A fitted model's guesses for materials that may not exist (not simulated directly):

crystal, symmetry, theory, result
ZnCr4C2P, "P-6m2, no. 187", ML-r²SCAN, ε2 at 1.5 eV excluding the intraband (Drude) term 28
GeRh2Se4, "Fd-3m, no. 227", ML-r²SCAN, specific heat at constant volume at 298 K 0.28 J/g·K